Predictions of a model fitted to DFT for materials that may not exist (not calculations).

Crystal, Symmetry, Method, Shear elastic modulus [GPa]
MnBa2TeO6, P21/c, ML-r2SCAN+U, 58